A fitted model's guesses for known or invented materials:

ML-DFT-r2SCAN run on GeO(SO₄) in No. 15 finished: formation energy per atom = -1.44 eV/atom
ML-HSE06+D3 run on VMo2O8F in Cc finished: formation energy per atom = -2.09 eV/atom
ML-DFT-r2SCAN run on CrAu₁₄Zn in No. 38 finished: formation energy per atom = -0.04 eV/atom
ML-DFT-r2SCAN run on Zr₈Sc₆Au₃O₅ in No. 123 finished: formation energy per atom = -1.66 eV/atom